Machine-learning estimates, not calculations

Task: estimate the ML-estimated r2SCAN+rVV10 result for cubic antiperovskite K3AuO(110) with a D022 NbGa3(001) overlayer (remark: this method failed a lab check: work of separation).
Answer: work of separation 0.52 J/m^2

Q: What does ML-estimated r2SCAN+rVV10 give for cubic BN(111)B with a trigonal MgBe2N2(0001) overlayer?
A: The work of separation is 3.93 J/m^2.

Task: estimate the ML-estimated r2SCAN+rVV10 result for hexagonal Zn(0001) with a hexagonal Nb2AlC(0001) overlayer.
Answer: work of separation 3.45 J/m^2

Task: estimate the ML-estimated r2SCAN+rVV10 result for Y(0001) on NbB(111) (CrB structure) (remark: this method has passed no lab check, and failed one on pairs that react).
Answer: work of separation 3.27 J/m^2

Q: What does ML-estimated r2SCAN+rVV10 give for tetragonal MoO2(100) with an AlB2-type YSi2(10-11) overlayer?
A: The work of separation is 1.46 J/m^2.

Task: estimate the ML-estimated r2SCAN+rVV10 result for cubic GaSb(110) with a tetragonal WSi2(101) overlayer (remark: this method failed a lab check: work of separation).
Answer: work of separation 1.4 J/m^2

Q: What does ML-estimated r2SCAN+rVV10 give for Fddd Ag2SO4(001) on P63/mmc K3Sb(0001)?
A: The work of separation is 1.26 J/m^2.

Q: What does ML-estimated r2SCAN+rVV10 give for orthorhombic BaTiO3(100) with a L12 HfIr3(100) overlayer (remark: this method failed a lab check: work of separation)?
A: The work of separation is 3.44 J/m^2.

Q: What does ML-estimated r2SCAN+rVV10 give for orthorhombic PtGeSe(010) with a fcc Rh(100) overlayer (remark: this method failed a lab check: work of separation)?
A: The work of separation is 2.56 J/m^2.

Q: What does ML-estimated r2SCAN+rVV10 give for Au(111) on top of MoC(10−11) (remark: this method has passed no lab check, and failed one on pairs that react)?
A: The work of separation is 2.71 J/m^2.

Q: What does ML-estimated r2SCAN+rVV10 give for R-3 CaMgC2O6(10-14) on R-3c ScBO3(10-14)?
A: The work of separation is 1.72 J/m^2.

Task: estimate the ML-estimated r2SCAN+rVV10 result for bcc Cs(111) with a B2 VTc(111) overlayer.
Answer: work of separation 0.89 J/m^2

Task: estimate the ML-estimated r2SCAN+rVV10 result for Fm-3m MgS(100) on C2/m As2Te3(001).
Answer: work of separation 0.29 J/m^2

Task: estimate the ML-estimated r2SCAN+rVV10 result for rutile IrO2(101) with a rhombohedral Pt3Te4(0001) overlayer.
Answer: work of separation 0.84 J/m^2

Q: What does ML-estimated r2SCAN+rVV10 give for TiAl(101) on ZrO2(101) (tetragonal zirconia structure) (remark: this method failed a lab check: a work of adhesion's change between two substrates)?
A: The work of separation is 1.66 J/m^2.

Q: What does ML-estimated r2SCAN+rVV10 give for orthorhombic KAuO2(001) with a body-centered tetragonal In(001) overlayer (remark: this method failed a lab check: work of separation)?
A: The work of separation is 0.25 J/m^2.

Task: estimate the ML-estimated r2SCAN+rVV10 result for P-6m2 LiPd(10-10) on R-3m Ba3Nb2O8(01-12) (remark: this method failed a lab check: work of separation).
Answer: work of separation 0.88 J/m^2

Q: What does ML-estimated r2SCAN+rVV10 give for P4/mbm YB4(100) on I4/m Ga2Te5(100) (remark: this method failed a lab check: work of separation)?
A: The work of separation is 1.67 J/m^2.

Task: estimate the ML-estimated r2SCAN+rVV10 result for R-3m PtCoO2(11-20) on F-43m InSb(100) (remark: this method failed a lab check: work of separation).
Answer: work of separation 1.62 J/m^2

Task: estimate the ML-estimated r2SCAN+rVV10 result for cubic KMgF3(100) with an orthorhombic ZrPtGe(100) overlayer (remark: this method failed a lab check: work of separation).
Answer: work of separation 1.24 J/m^2

Task: estimate the ML-estimated r2SCAN+rVV10 result for tetragonal Dy2O2Te(101) with a monoclinic As2Se3(010) overlayer.
Answer: work of separation 0.49 J/m^2

Task: estimate the ML-estimated r2SCAN+rVV10 result for D022 NbGa3(101) with a hexagonal La10Si8O3(10-10) overlayer.
Answer: work of separation 2.5 J/m^2

Q: What does ML-estimated r2SCAN+rVV10 give for I4/mmm TiAl3(001) on I41/a CaZnF4(101) (remark: this method failed a lab check: work of separation)?
A: The work of separation is 1.58 J/m^2.

Task: estimate the ML-estimated r2SCAN+rVV10 result for tetragonal Sr2ZnN2(001) with a hexagonal SrCuAs(10-10) overlayer.
Answer: work of separation 1 J/m^2